Estimates for ideal, clean interfaces

| Formula | Functional | Remark | Result |
|---|---|---|---|
| hexagonal Nb₂GaC (0001) covered by cubic Pt (100) | ML-estimated r2SCAN+rVV10 | - | work per unit area to separate the interface into two free surfaces 6.69 J/m2 |
| Be (0001)/Pt-terminated PtCoO₂ (0001) interface | ML-estimated r2SCAN+rVV10 | this method has passed no lab check, and failed one on pairs that react | reversible work per unit area to separate the interface into two free surfaces 6.18 J/m2 |
| R-3m NaRhO2(0001) on P63/mmc WS2(0001) | ML-estimated r2SCAN+rVV10 | - | work per unit area to separate the interface into two free surfaces 0.69 J/m2 |
| hexagonal AuSn (0001) covered by cubic TbHg (111) | ML-estimated r2SCAN+rVV10 | - | work per unit area to separate the interface into two free surfaces 3.01 J/m2 |
| Pm-3m ZrRh3(100) on I4/mmm La2BiO2(103) | ML-estimated r2SCAN+rVV10 | - | work per unit area to separate the interface into two free surfaces 2.24 J/m2 |
| orthorhombic FeAl₆ (001) covered by cubic Cu (100) | ML-estimated r2SCAN+rVV10 | - | work per unit area to separate the interface into two free surfaces 2.93 J/m2 |
| trigonal MgI₂ (01-11) covered by GaSe (0001) (P6₃/mmc) | ML-estimated r2SCAN+rVV10 | - | work per unit area to separate the interface into two free surfaces 0.17 J/m2 |
| La (111)/SnO (001) interface | ML-estimated r2SCAN+rVV10 | this method failed a lab check: a work of adhesion's change between two substrates | reversible work per unit area to separate the interface into two free surfaces 0.95 J/m2 |
| C2 Ni5Ge3(100) on Fm-3m Li3Sb(100) | ML-estimated r2SCAN+rVV10 | this method failed a lab check: work of separation | work per unit area to separate the interface into two free surfaces 2.05 J/m2 |
| orthorhombic Rb₂S₃ (110) covered by monoclinic Ni₃Sn₄ (001) | ML-estimated r2SCAN+rVV10 | this method failed a lab check: work of separation | work per unit area to separate the interface into two free surfaces 0.6 J/m2 |
| Ni (111)/Ti-terminated CaTiO₃ (010) interface | ML-estimated r2SCAN+rVV10 | this method failed a lab check: a work of adhesion's change between two substrates | reversible work per unit area to separate the interface into two free surfaces 1.52 J/m2 |
| monoclinic BiVO₄ (11-1) covered by cubic Cu (111) | ML-estimated r2SCAN+rVV10 | this method failed a lab check: work of separation | work per unit area to separate the interface into two free surfaces 0.86 J/m2 |
| cubic Cr (100) covered by monoclinic Pt₃Si (110) | ML-estimated r2SCAN+rVV10 | - | work per unit area to separate the interface into two free surfaces 4.14 J/m2 |
| orthorhombic Sb₂Se₃ (100) covered by rhombohedral Ni₃Se₂ (11-20) | ML-estimated r2SCAN+rVV10 | this method failed a lab check: work of separation | work per unit area to separate the interface into two free surfaces 1.55 J/m2 |
| orthorhombic TcP₃ (100) covered by hexagonal WC (10-11) | ML-estimated r2SCAN+rVV10 | this method failed a lab check: work of separation | work per unit area to separate the interface into two free surfaces 3.21 J/m2 |
| cubic LiI (110) covered by orthorhombic RuGa₂ (001) | ML-estimated r2SCAN+rVV10 | - | work per unit area to separate the interface into two free surfaces 0.9 J/m2 |